Estimated by a model fitted to DFT

Q: What does ML-HSE06 give for arsenic substituting for magnesium paired with substitutional hafnium on the magnesium sublattice in B1 MgO?
A: The binding energy for As_Mg(-1) + Hf_Mg(0) + e⁻ → As_Mg–Hf_Mg(-2) is 1.63 eV.

Q: What does ML-predicted HSE06 give for the B_Hf-Be_Zr complex in HfZrO4 [Pc] (an ordered alloy)?
A: The complex binding energy for total charge -5 is -0.33 eV.

Task: estimate the estimated HSE06 result for a Be_Si substitution paired with a Ge_C substitution in 4H-SiC.
Answer: complex binding energy for total charge -1 1.47 eV

Q: What does surrogate HSE06 give for a nearest-neighbor pair of the Hf vacancy and Nb replacing a Hf atom in polar orthorhombic HfO2 [Pca21]?
A: The binding energy (positive if they attract) (Nb_Hf(0) + v_Hf(-4) → Nb_Hf–v_Hf(-4)) is 0.33 eV.

Q: What does ML-estimated HSE06 give for Cl on Te's site next to interstitial C in zinc-blende CdTe [F-43m]?
A: The binding energy in the neutral charge state is 0.67 eV.

Task: estimate the surrogate HSE06 result for interstitial Fe next to interstitial O in monoclinic ZrO2 [P21/c].
Answer: binding energy (attraction positive) for Fe_i(+3) + O_i(+1) → Fe_i–O_i(+4) -0.3 eV

Task: estimate the ML-HSE06 result for a complex of Fe at an Al site and Se substituting for As in zinc-blende AlAs.
Answer: Fermi-level-dependent binding energy at the valence band's top 0.16 eV

Task: estimate the ML-HSE06 result for a complex of Li replacing a Be atom and Zr in place of one Be atom in wurtzite BeO.
Answer: binding energy associated with Li_Be(-1) + Zr_Be(-2) → Li_Be–Zr_Be(-3) -0.69 eV

Q: What does ML-HSE06 give for a complex of an interstitial Ni atom and the Ge_Zn substitutional defect at nearest-neighbour separation in wurtzite ZnO?
A: The fixed-charge binding energy for Ge_Zn(+2) + Ni_i(+2) → Ge_Zn–Ni_i(+4) is -1.94 eV.

Q: What does ML-predicted HSE06 give for a complex of Br at a site normally held by N and H at an interstitial site at nearest-neighbour separation in wurtzite GaN?
A: The fixed-charge binding energy (q = +3) is -0.85 eV.

Task: estimate the ML-predicted HSE06 result for As replacing a Si atom next to a K interstitial in zinc-blende SiGe (an ordered alloy).
Answer: complex binding energy for total charge +2 -0.3 eV

Q: What does ML-HSE06 give for Y occupying one Si site adjacent to substitutional Cd on the Si site in α-quartz SiO2?
A: The binding energy of the complex formed via Cd_Si(0) + Y_Si(+1) → Cd_Si–Y_Si(+1) is 2.17 eV.